Machine-learning estimates, not calculations

ML-estimated HSE06 predicts that Ag on Zr's site next to C on O's site in HfZrO4 (space group Pc) (an ordered alloy) has a binding energy Eb for neutral pair from neutral constituents (> 0 is attractive) of 7.67 eV.